NaErS2 in R-3m, #166, temperature: 300 K; ML-r²SCAN+rVV10; c-axis phonon thermal conductivity k_ph: 2.14 W m-1 K-1